Estimates, from a fitted model

# ML-estimated thermal conductivity λ [W/mK]; ML-estimated volume per atom [Å³]
Cs2Se is 0.78 44
Sr(KO)2 is 3.04 19.9
Cd2GaAgSe4 is 1.24 26
Rb3AgS2 is 0.96 35
Sr(SbH6)H is 1.92 13.2
Mn0.9409Ca0.0291Fe0.02Mg0.005CO3 is 4.38 10.4
Lu6As2Fe is 2.34 23
Ag2Hg7MoP4I8 is 0.466 30
Rb1.92Na0.08AgPS4 is 0.489 27
NaEuSeO is 2.59 20
Ti3Ge3Sb4Te15 is 0.70 28
Nb5Se8 is 2.12 20
MnCu2O4 is 3.47 10.2
BaIn2SiSe6 is 0.54 28
Br3Lu is 1.48 33
Cs3Ho2I6Br3 is 0.408 42
AgPIBr3 is 0.385 31
CrAs2 (Pnnm) is 6.6 16.3
Ga4Se3 is 1.58 23
BeCo1.98Cr0.02O4 is 13.6 8.5
Nb0.8Hf0.2C0.982 is 35.9 11.3
BaGa2O4 is 3.67 15.5
CuSbSClBr is 0.74 24
Sm3AlO6 is 2.77 13.9